Estimated by a model fitted to DFT

ML-HSE06 gives the Mg_Hf substitutional defect paired with Te on the O sublattice at nearest-neighbour distance in Hf0.5Zr0.5O2 in hafnia's polar orthorhombic form, with Hf and Zr in alternate (001) planes a Fermi-level-dependent binding energy at the conduction band's bottom of 0.18 eV. ML-estimated HSE06 predicts that an extra H atom between lattice sites next to Na at an interstitial site in 4H-SiC has an energy gain upon H_i(-1) + Na_i(+1) → H_i–Na_i(0) of 0.9 eV. ML-estimated r2SCAN predicts that mobile interstitial Sc with charge +1 in SiO2 (P3221) (α-quartz) has an energy barrier for diffusion (excluding formation) of 0.33 eV. ML-estimated HSE06 gives the Mg-on-Ga substitution with a single Ca atom replacing Ga as its nearest neighbour in zinc-blende GaAs (F-43m) a binding energy (positive if they attract) (between neutral defects) of 0.06 eV.